These calculated values have been blurred a little, so none is exact

- zinc-blende BAs, As_B substitutional defect adjacent to one As atom in place of a host B atom: approximate HSE06 ε(+3/+2) above the valence band maximum 0.47 eV
- zinc-blende GaAs, single Si atom replacing As with one Be atom in place of a host Ga atom as its nearest neighbour: approximate HSE06 -1/-2 level, VBM-referenced -0.33 eV
- α-quartz SiO2, complex of C at an O site and S substituting for O: approximate HSE06 (remark: C_O–S_O(-1) has rearranged away from the named sites) ε(0/-1) − E_V 4.83 eV
- 4H-SiC, substitutional Al on the Si site directly beside the O interstitial: approximate HSE06 thermodynamic -1/-3 level above the valence band 3.42 eV
- zircon (ZrSiO4), first-neighbour pair formed by the O vacancy and P at a site normally held by Si: approximate HSE06 transition level for 0/-1 relative to the VBM 5.66 eV
- β-Si3N4, Mg on Si's site next to Mg on Si's site: approximate HSE06 thermodynamic -2/-3 level above the valence band 2.42 eV
- monoclinic HfO2, complex of carbon in place of one oxygen atom and a carbon atom occupying an oxygen site: approximate HSE06 (remark: a level of C_O–C_O may be missing) ε(0/-1) above the valence band maximum 4.33 eV
- diamond cubic Si, C on Si's site next to P on Si's site: approximate HSE06 0/-1 level, VBM-referenced 0.48 eV
- wurtzite AlN [P63mc], Ge_Al-Zr_Al complex: approximate HSE06 0/-1 thermodynamic level (from VBM) 4.84 eV
- Hf0.5Zr0.5O2 in hafnia's polar orthorhombic form, with Hf and Zr in alternate (001) planes, one La atom in place of a host Hf atom and substitutional Ga on the Hf site side by side: approximate HSE06 (remark: the host may rearrange around Ga_Hf–La_Hf(+1); a lower state of Ga_Hf–La_Hf(+1) may be missing; the host may rearrange around Ga_Hf–La_Hf(0)) +1/0 charge-state transition energy above the VBM 0.37 eV
- wurtzite ZnO, one F atom in place of a host O atom with the Cu_Zn substitutional defect as its nearest neighbour: approximate HSE06 ε(+1/0) referenced to the valence band edge 2.24 eV
- wurtzite GaN, Zn on the Ga site: approximate HSE06 transition level above valence band (0/-1) 0.14 eV